Predictions of a model fitted to DFT (not calculations):

When Ta4ZnBi2 (No. 139) is calculated with ML-r2SCAN, the predicted energy band gap is 0.00 eV.
When amorphous Lu0.9Si0.1O1.33N0.15 in contact with 4H-SiC is calculated with ML-r2SCAN with hybrid band edges (remark: a learned potential made the glass; this method failed a lab check), the barrier height for electrons going from 4H-SiC to Lu0.9Si0.1O1.33N0.15 is 0.30 eV.
We ran ML-r2SCAN on Sr2YCu (No. 99) and found that its E_f is 0.01 eV/atom.
We ran ML-r2SCAN on HfCa/amorphous ZrO2, interfacial oxygen 2 nm⁻² (remark: a learned potential made the glass; this method failed a lab check) and found that its Φm,eff is 3.52 eV.